Machine-learning estimates, not calculations

Crystal & Symmetry & Case & Theory & Result \\
\hline
ferroelectric orthorhombic hafnium(IV) oxide & - & Cu_i–P_O pair & ML-HSE06 & E_b (energy cost of separating the pair) for (P_O-Cu_i)′′′′ formed from P_O′ + Cu_i′′′ 0.48 eV \\
h-BN & P63/mmc & Mg on B's site next to interstitial Fe & surrogate HSE06 & E_b (energy cost of separating the pair) for (Mg_B-Fe_i)^• formed from Mg_B^× + Fe_i^• 2.69 eV \\
wurtzite GaN & P63mc & Si on Ga's site next to interstitial Be & estimated HSE06 & E_b (energy cost of separating the pair) for (Si_Ga-Be_i)^••• formed from Si_Ga^• + Be_i^•• -0.97 eV \\
HfZrO4 & Pc & Al on Zr's site next to Se on O's site, an ordered alloy & ML-HSE06 & E_b (energy cost of separating the pair) for (Al_Zr-Se_O)^••••• formed from Al_Zr^• + Se_O^•••• 3.83 eV \\